At the ML-DFT (r2SCAN) level, NaCeF5 (P-42m) shows a predicted bandgap of 2.92 eV.

According to ML-DFT (r2SCAN), amorphous Zn77Ta23 oxynitride with 50% N (remark: a learned potential made the glass) has a static dielectric constant of 16.9.

At the ML-r2SCAN on a learned potential's paths level, v_{P} migration in Ca3B3As2P3 (No. 44) (path: the easiest) shows an activation barrier for hopping of 1.52 eV.

According to ML-DD-RSH-CAM, an interstitial H atom (H_{i}) in HfMo2O8 (hafnium molybdate) (No. 15) (remark: further charges may be stable) has a (1+/0) defect level above the top of the valence band of 3.69 eV.